Properties predicted by machine learning for materials that may not exist (not simulated directly)

When VMg2La3O9 (C2/m, No. 12) is calculated with ML-r2SCAN+U, the estimated change in the smallest direct energy gap per unit volumetric strain is 0.42 eV. We ran ML-DFT (r2SCAN) on LuBiO3 (R-3) and found that its phonon zero-point energy EZP is 49.3 meV/atom. When WHf4C2 (P-6m2, No. 187) is calculated with ML-DFT (r2SCAN), the plasma frequency along the direction where it is lowest is 2.27 eV. When TaSc6Al5 (Immm, No. 71) is calculated with ML-DFT (r2SCAN), the highest plasma frequency ωp in any direction is 2.49 eV.